ML-DFT-r2SCAN predicts that MoPt5P (Pbam, No. 55) has an E_coh (SOC) of 5.29 eV/atom.
ML-DFT-r2SCAN gives Ti4Co3Cu2Bi2P (P21/m, No. 11) an E_coh (SOC) of 4.32 eV/atom.
ML-DFT-r2SCAN predicts that SrRuPt2P2 (Pmc21) has an E_coh (SOC) of 5.02 eV/atom.
ML-DFT-r2SCAN gives Ir3In2Ge2 (C2/m) an E_coh (SOC) of 4.70 eV/atom.
ML-r2SCAN+rVV10 gives Na7Ag7Bi7Sb15 (Cm) an E_coh (SOC) of 2.52 eV/atom.
ML-DFT-r2SCAN predicts that Ca2Mg2Zn3GeAu7 (P-4m2) has an E_coh (SOC) of 3.24 eV/atom.
ML-DFT-r2SCAN gives SrCa7Ta8N24 (P63/m) an E_coh (SOC) of 5.97 eV/atom.
ML-DFT-r2SCAN predicts that Ca2Cu8Sn (C2/m, No. 12) has an E_coh (SOC) of 3.54 eV/atom.
ML-DFT-r2SCAN gives Ba2Rh2Ir (Immm) an E_coh (SOC) of 4.43 eV/atom.
ML-DFT-r2SCAN predicts that Sc8PdPt2Rh4Au9 (P-4) has an E_coh (SOC) of 5.03 eV/atom.
ML-DFT-r2SCAN predicts that Gd3OAu2 (Pmc21, No. 26) has an E_coh (SOC) of 5.22 eV/atom.
ML-DFT-r2SCAN gives CaPdY4 (F-43m, No. 216) an E_coh (SOC) of 4.07 eV/atom.
ML-r2SCAN+rVV10 gives Rb3AlCr2Ge3Te9 (P2, No. 3) an E_coh (SOC) of 3.07 eV/atom.
ML-DFT-r2SCAN predicts that LaMnO2 (R-3m, No. 166) has an E_coh (SOC) of 5.81 eV/atom.
ML-DFT-r2SCAN gives LaAg5Pt2 (Immm, No. 71) an E_coh (SOC) of 3.85 eV/atom.
ML-r2SCAN+rVV10 predicts that SrAgBi (P1, No. 1) has an E_coh (SOC) of 3.02 eV/atom.
ML-DFT-r2SCAN gives TiMoAl2 (P4/mmm, No. 123) an E_coh (SOC) of 4.72 eV/atom.
ML-r2SCAN+rVV10 predicts that Cs2K3Rb4Ta3Se12 (P21) has an E_coh (SOC) of 3.90 eV/atom.
ML-DFT-r2SCAN predicts that SrPt2Ni9 (I41/amd, No. 141) has an E_coh (SOC) of 4.52 eV/atom.
ML-DFT-r2SCAN predicts that Ac3MgSc3PdAu4 (P4/mmm, No. 123) has an E_coh (SOC) of 4.24 eV/atom.
ML-DFT-r2SCAN predicts that La2IrPtAg4 (Amm2, No. 38) has an E_coh (SOC) of 4.29 eV/atom.
ML-DFT-r2SCAN predicts that TaBO4 (I41/amd) has an E_coh (SOC) of 7.11 eV/atom.
ML-DFT-r2SCAN predicts that V12InAl3 (P4/m, No. 83) has an E_coh (SOC) of 4.43 eV/atom.
ML-DFT-r2SCAN gives V4SiSe8 (F-43m, No. 216) an E_coh (SOC) of 4.16 eV/atom.
ML-DFT-r2SCAN predicts that Sc3NiCo2Sn3 (P-62m, No. 189) has an E_coh (SOC) of 4.40 eV/atom.
ML-DFT-r2SCAN predicts that Ba2ZnSe2F2 (P-4m2, No. 115) has an E_coh (SOC) of 4.49 eV/atom.
ML-DFT-r2SCAN predicts that SrAgGa (P-6m2, No. 187) has an E_coh (SOC) of 2.88 eV/atom.
ML-DFT-r2SCAN gives SrAgAuGa2 (Imm2, No. 44) an E_coh (SOC) of 3.24 eV/atom.
ML-DFT-r2SCAN predicts that VPd (P4/mmm) has an E_coh (SOC) of 4.65 eV/atom.
ML-DFT-r2SCAN gives hafnium pyrophosphate (P-1, No. 2) an E_coh (SOC) of 6.16 eV/atom.
ML-DFT-r2SCAN gives Ba2CaScTl7 (P42/mcm, No. 132) an E_coh (SOC) of 2.43 eV/atom.
ML-DFT-r2SCAN predicts that TiPtAl5 (P4/mmm) has an E_coh (SOC) of 4.53 eV/atom.